Calculated results with some random noise added

alpha-quartz SiO2 (space group P3221), N_O-N_O pair
functional: approximate HSE06
remark: the host may rearrange around N_O–N_O(+3); N_O–N_O(+3) may not be converged
fixed-charge binding energy (q = +3): 2.41 eV

wurtzite AlN, substitutional Y on the Al sublattice next to Zr replacing an Al atom
functional: approximate HSE06
association energy for Y_Al(0) + Zr_Al(-1) → Y_Al–Zr_Al(-1): 0.47 eV

SiC, interstitial Ca atoms in the +2 charge state, 3C
functional: approximate r2SCAN
diffusion barrier (in all three dimensions): 1.72 eV

TiO2, Co interstitial carrying total charge +3, anatase, unpaired electrons: 2
functional: approximate r2SCAN
energy barrier for diffusion (excluding formation) (in all three dimensions): 1.04 eV

Si3N4 (space group P63/m), He migration by the interstitial mechanism, β-phase, charge 0
functional: approximate HSE06
long-range migration barrier (along [0 0 1]): 0.25 eV

rock-salt MgO, complex of a N_O substitution and substitutional N on the O sublattice
functional: approximate HSE06
transition level above valence band (+2/-1): 2.24 eV

fluorite CaF2, O on F's site next to O on F's site
functional: approximate HSE06
+2/+1 level relative to the VBM: 2.45 eV

monoclinic Ga2O3, aluminum replacing a gallium atom paired with an In_Ga substitution
functional: approximate HSE06
equilibrium binding energy at the conduction band's bottom: 0.11 eV

θ-Al2O3, Hf_Al-H_i pair
functional: approximate HSE06
binding energy associated with Hf_Al(-1) + H_i(-1) → Hf_Al–H_i(-2): 0.47 eV

alpha-quartz GeO2 (space group P3121), magnesium atom occupying a germanium site
functional: approximate HSE06
remark: the host may rearrange around Mg_Ge(0); the host may rearrange around Mg_Ge(+1)
transition level above valence band (+1/0): 1.02 eV

diamond cubic Si (space group Fd-3m), Au_Si-C_Si complex
functional: approximate HSE06
binding energy when E_F lies at mid-gap: 0.01 eV

bixbyite In2O3, vacancy on the O sublattice paired with Mg occupying one In site at nearest-neighbour distance
functional: approximate HSE06
transition level above valence band (+2/+1): 0.33 eV

wurtzite GaN (space group P63mc), As at a N site paired with interstitial F
functional: approximate HSE06
remark: the host may rearrange around As_N–F_i(+1); As_N–F_i can rearrange into a lower defect; F_i can rearrange into a lower defect
complex binding energy for total charge +1: 1.6 eV

Ge (space group Fd-3m), B hopping via vacancies, diamond-cubic, on Ge's site, paired with a vacancy of Ge, charge -1
functional: approximate r2SCAN
remark: At the lowest form or the saddle a carrier is only weakly bound, and spreads over much of the supercell
diffusion barrier (in all three dimensions): 1.97 eV

hafnon, HfSiO4, F on O's site next to N on O's site
functional: approximate HSE06
thermodynamic charge transition level (+3/+2) from the valence band: 1.42 eV

A-type La2O3, H_i interstitial beside a Zr atom occupying a La site
functional: approximate HSE06
remark: a level of Zr_La(0) may be missing
binding energy in the neutral charge state: 3.59 eV